Machine-learning estimates, not calculations

With ML-estimated r2SCAN+rVV10, we obtain for Cu2CdGeSe4 (001) with a W2B (001) overlayer (remark: this method failed a lab check: work of separation) a work of interfacial separation of 3.1 J/m².